Surrogate-model predictions

Within ML-r2SCAN+rVV10, the TiAl(101)–Ga2O3(010) (β-gallia type) interface (remark: this method failed a lab check: a work of adhesion's change between two substrates) is found to have a work of separation of 3.1 J m⁻².

Within ML-r2SCAN+rVV10, NiAs(10-10) on Ti2AlC(0001) is found to have a work of separation of 3.6 J m⁻².

Cmcm YSi(111) on Pnma SrRuO3(010) was studied in ML-r2SCAN+rVV10, where its work of separation equals 4.4 J m⁻².

Within ML-r2SCAN+rVV10, Pm-3m Ba3SnO(100) on Pbam Y4C5(100) is found to have a work of separation of 1.6 J m⁻².